README: all listed values are machine-learned estimates of what the stated method would give and should not be cited as calculations or measurements. Some random noise has been added.

If ML-HSE06 is used for the nearest-neighbour configuration of one Ag atom in place of a host Be atom and an interstitial Cr atom in wurtzite BeO, the resulting defect-pair binding energy (all species neutral, positive for attraction) is about 7.1 eV.
Modelling CeO2 (Fm-3m) containing Y at a site normally held by Ce and substitutional Pd on the Ce site as nearest neighbours with ML-HSE06, one finds that the binding energy (neutral pair relative to its separate neutral parts, positive if bound) is about 0.35 eV.
Question: For an extra O atom between lattice sites with N at a site normally held by O as its nearest neighbour in MgO, what is the pair binding energy (neutral charge states, negative if unbound) in ML-HSE06? Answer: 1.3 eV.
ML-HSE06 puts the binding energy (cost of moving the two defects far apart, all species neutral) for the W_i defect in the first coordination shell of the Al_i defect in cuprite Cu2O at about 2.7 eV.
The value we adopt for the ML-HSE06 defect-defect binding energy of the nearest-neighbour configuration of an extra Ag atom between lattice sites and S occupying one O site in rock-salt MgO (remark: all defects neutral) is 0.84 eV.
